{"formula": "Cl6Cs3Cu2I", "sg": "#2", "xc": "ML-HSE06 hybrid DFT", "estimated E_gap [eV]": 1.55}
{"formula": "BaTa2O6 (barium metatantalate)", "sg": "#55", "case": "(110)-oriented surface", "xc": "ML-r2SCAN+rVV10", "surface energy σ [J/m^2]": 1.16}